Approximate values from a learned model

According to ML-r2SCAN, BaCdO2 (No. 62) has a static dielectric constant ε0 of 17.5.